Formula  Method  Remark  Electron barrier [eV]
monolayer PdSe2 on NbN(100)  ML-r²SCAN+rVV10 with HSE06 band edges  this method failed a lab check  0.9